# Estimates from a network trained on simulations for known or invented materials

compound, symmetry, theory, remark, result
Ca4ScZn5, P4/mmm, ML-DFT (r2SCAN), -, ΔHf -0.24 eV/atom
non-crystalline Ti0.65Nb0.21Si0.14O2.1, -, ML-r2SCAN+rVV10, a learned potential made the glass, per-atom formation energy -3.14 eV/atom
Cr on AlN(10-10), -, ML-r2SCAN with HSE06 band edges, this method failed a lab check, electron Schottky barrier 2.66 eV
non-crystalline Ga0.47Sb0.38As0.15, -, ML-r2SCAN+rVV10, a learned potential made the glass, volumetric mass density 5.69 g cm⁻³